Estimates for ideal, clean interfaces

At the ML-r2SCAN+rVV10 level, a B6As(10-11)/BaBiO3(10-1) stack shows a work of separation of 3.61 J/m².

At the ML-r2SCAN+rVV10 level, a HfB12(100)/NbIr(100) stack shows a work of separation of 5.32 J/m².

At the ML-r2SCAN+rVV10 level, Pnma SrHfO3(010) on Fm-3m LiI(100) shows a work of separation of 0.98 J/m².

According to ML-r2SCAN+rVV10, a BaPbO3(001)/GaSb(110) stack has a work of separation of 1.94 J/m².

According to ML-r2SCAN+rVV10, Rh(001) on MoSi-ended Mo3Si(001) (A15 structure) (remark: this method has passed no lab check, and failed one on pairs that react) has a work of separation of 5.08 J/m².

At the ML-r2SCAN+rVV10 level, P21/m TiS3(001) on Pnma BaBr2(001) shows a work of separation of 0.27 J/m².

According to ML-r2SCAN+rVV10, a Pd(111)/LaMg(110) stack has a work of separation of 4.08 J/m².

According to ML-r2SCAN+rVV10, a Cu15Si4(100)/ThRh3(100) stack has a work of separation of 4.33 J/m².

At the ML-r2SCAN+rVV10 level, Pnma PdGe(101) on P-421m BaS3(100) (remark: this method failed a lab check: work of separation) shows a work of separation of 1.07 J/m².

According to ML-r2SCAN+rVV10, an Ar(111)/TiO2(101) [I4_1/amd] stack has a work of separation of 0.15 J/m².

At the ML-r2SCAN+rVV10 level, Pb(001) on MoN(10−11) (δ-MoN structure) (remark: this method has passed no lab check, and failed one on pairs that react) shows a work of separation of 1.6 J/m².

According to ML-r2SCAN+rVV10, a Bi(0001)/K3Sb(0001) stack (remark: this method failed a lab check: work of separation) has a work of separation of 0.39 J/m².

According to ML-r2SCAN+rVV10, Pm-3m TmAu(110) on P63/mmc Hf(0001) has a work of separation of 3.14 J/m².

According to ML-r2SCAN+rVV10, Cmmm Ta5B6(010) on P4/mmm NbRu(101) has a work of separation of 6.02 J/m².

At the ML-r2SCAN+rVV10 level, a ZrSi2(010)/Nb3Si2(110) stack shows a work of separation of 4.19 J/m².

According to ML-r2SCAN+rVV10, the Pt(111)–Si-terminated X1 oxyorthosilicate-type La2SiO5(010) interface (remark: this method failed a lab check: a work of adhesion's change between two substrates) has a work of separation of 0.99 J/m².